Surrogate-model predictions for real and hypothetical materials (not calculations)

1. rhombohedral Sm₂TlB₃O₈ [R-3c]: ML-HSE06 (remark: 4f levels left out) predicted VBM–CBM gap 5.1 eV